Y2TeS2 (No. 71) / ML-r²SCAN+rVV10 and r²SCAN / ωLO,max 354 cm-1
barium yttrium silver sulfide (BaYAgS3) (No. 63) / ML-r²SCAN+rVV10 and r²SCAN / ωLO,max 305 cm-1
magnesium palladium oxide (MgPdO3) (No. 148) / ML-r²SCAN+U and HSE06 / ωLO,max 690 cm-1
silver beryllium bromide (Ag2BeBr4) (No. 31) / ML-r²SCAN+rVV10 and r²SCAN / ωLO,max 533 cm-1